At the ML-r2SCAN+rVV10 level, FrPaBr6 [R3c, no. 161] shows a hole eff. mass of 3.13 m_e.
At the ML-r2SCAN+rVV10 level, HgTcF6 [C2/m] shows a hole eff. mass of 8.5 m_e.
At the ML-DFT (r2SCAN) level, CsCdAsO4 [Pnma, no. 62] shows a hole eff. mass of 3.9 m_e.
At the ML-r2SCAN+rVV10 level, Sn12H9FN2O2Ru [P-1, no. 2] shows a hole eff. mass of 1.28 m_e.
At the ML-r2SCAN+U level, La2PdBaO6 [C2, no. 5] shows a hole eff. mass of 4.3 m_e.
According to ML-r2SCAN+rVV10, rubidium magnesium trichloride [Pm-3m, no. 221] has a hole eff. mass of 1.90 m_e.
At the ML-r2SCAN+rVV10 level, ScHBr2 [P63/mmc, no. 194] shows a hole eff. mass of 1.05 m_e.
At the ML-r2SCAN+rVV10 level, ZnCr2ZrSe6 [P-3m1, no. 164] shows a hole eff. mass of 0.66 m_e.